Output of a DFT surrogate (not first-principles results)

We ran ML-r2SCAN and r2SCAN+rVV10 on iron(III) oxide bromide [Pmmn, #59] and found that its electronic contribution to the dielectric constant is 5.50.
We ran ML-r2SCAN on In<sub>2</sub>Sc<sub>7</sub>Te<sub>2</sub> [Imm2, #44] and found that its predicted E<sub>g</sub> is 0.00 eV.
We ran ML-r2SCAN+rVV10 with HSE06 band edges on the orthorhombic palladium monosilicide (111)/tetragonal cadmium germanium arsenide (110) interface, fit 2 (remark: this method failed a lab check) and found that its n-type SBH is 0.08 eV.
When W on Nb's site in MgNb6O16 [P1] is calculated with ML-HSE06 (remark: further charges may be stable), the (+/0) CTL above the VBM is 3.46 eV.
We ran ML-r2SCAN+rVV10 on a bilayer of NbRu<sub>2</sub>Te<sub>2</sub> (remark: this method failed a lab check) and found that its work of separation W<sub>sep</sub> is 0.390 J/m2.
We ran ML-r2SCAN+rVV10 on melt-quenched amorphous (HfO<sub>2</sub>)<sub>0.63</sub>(PbO)<sub>0.25</sub>(TiO<sub>2</sub>)<sub>0.12</sub> (remark: a learned potential made the glass) and found that its formation energy relative to the pure elements is -3.23 eV atom⁻¹.
When melt-quenched amorphous Ta<sub>16</sub>Ge<sub>16</sub>As<sub>33</sub>Te<sub>4</sub>Se<sub>31</sub> (at.%) is calculated with ML-r2SCAN+D3 (remark: a learned potential made the glass), the predicted E<sub>g</sub> (without band tails) is 1.55 eV.
We ran ML-HSE06 + spin-orbit coupling on the Cd<sub>0.75</sub>Mg<sub>0.25</sub>S<sub>0.875</sub>Se<sub>0.125</sub>/Al<sub>0.3125</sub>In<sub>0.6875</sub>As heterojunction, pseudomorphic on InP(110) (remark: this method failed a lab check) and found that its band offset CBM(In<sub>0.6875</sub>Al<sub>0.3125</sub>As) − CBM(Cd<sub>0.75</sub>Mg<sub>0.25</sub>S<sub>0.875</sub>Se<sub>0.125</sub>) is 0.09 eV.
We ran ML-HSE06 on the (101) surface of BaLi2Te2 [Pnma] (from the bulk band edges) and found that its valence band maximum below the vacuum level is 4.88 eV.
When a bilayer of LiIr<sub>2</sub>O<sub>2</sub>Br<sub>6</sub> is calculated with ML-r2SCAN+rVV10 (remark: this method failed a lab check), the work of separation W<sub>sep</sub> is 0.277 J/m2.
When F<sub>12</sub>NiTa<sub>2</sub> [P-1, #2] is calculated with ML-r2SCAN+U+rVV10 and HSE06, the static ε<sub>r</sub> is 5.14.
When the O-terminated diamond(110)/erbium dihydride interface is calculated with ML-r2SCAN with HSE06 band edges (remark: this method failed a lab check; 4f levels left out), the n-type SBH is 3.50 eV.